Calculated results with some random noise added

## monoclinic HfO2, first-neighbour pair formed by a single Sr atom replacing Hf and Sr substituting for Hf
approximate HSE06 results
remark: the host may rearrange around Sr_Hf–Sr_Hf(0); the host may rearrange around Sr_Hf(0)
energy gain upon Sr_Hf(0) + Sr_Hf(0) → Sr_Hf–Sr_Hf(0): 1.35 eV